Output of a DFT surrogate for real and hypothetical materials (not calculations).

With ML-r2SCAN meta-GGA, we obtain for the (010) surface plane of AlF5Mg (space group Immm, no. 71) a γ_surf of 0.7 J/m².

Calculations on the (01-14) surface of K2Ga2Sb2O7 (space group P-3m1) with ML-r2SCAN meta-GGA yield a γ_surf of 0.7 J/m².